RbErO2 [R-3m], Ag on O's site by ML-r²SCAN with HSE06 band edges (remark: further charges may be stable; 4f levels left out) => transition level above valence band (+1/0) 3.27 eV
scheelite-type Mo2GdLiO8 [I-4] by ML-r²SCAN => electronic permittivity by r2SCAN 4.19
Ge(100) contacted by ScZn by ML-r²SCAN => interface energy -0.55 J/m²
W(110) coating on Fe2P-structured Pd2Si(10−11) by ML-r²SCAN+rVV10 (remark: this method failed a lab check) => work of separation 3.76 J/m²
tetragonal CaBIn5(112) [P4/mmm] by ML-RPBE => adsorption energy of H by RPBE -0.19 eV
triclinic Pt3AgCoSc3Zr6 [P-1] by ML-r²SCAN => formation energy -0.60 eV per atom
hexagonal Zn2Cs2O5 [P63mc] by ML-r²SCAN+rVV10 => estimated band gap 2.03 eV
BaCoP [P4/nmm] by ML-r²SCAN+rVV10 => plasma frequency 2.43 eV
tetragonal HfSr3O5 [I4mm] by ML-r²SCAN+rVV10 => formation energy -3.36 eV per atom
HoCr3B2 [P6/mmm] by ML-GGA-PBEsol => resistivity at 300 K 46.4 μΩ cm
single-layer ZrNCl in contact with Cd(0001) by ML-r²SCAN+rVV10 => unrelaxed work of separation 0.36 J/m²
amorphous Si52Ca30W18 oxynitride with 44% N by ML-r²SCAN (remark: a learned potential made the glass) => static dielectric constant 10.6
CuAu(101) coating on C(0001) (graphite type) by ML-r²SCAN+rVV10 (remark: this method failed a lab check) => work of separation 0.47 J/m²
cubic Ga3Y [Pm-3m] by ML-r²SCAN => resistivity at 300 K 14.9 μΩ cm
single-layer SnSe2 in contact with Ir(100) by ML-r²SCAN+rVV10 => unrelaxed work of separation 4.84 J/m²
orthorhombic Cs2Fe2Ge2O9 [P212121] by ML-r²SCAN => formation energy -1.69 eV per atom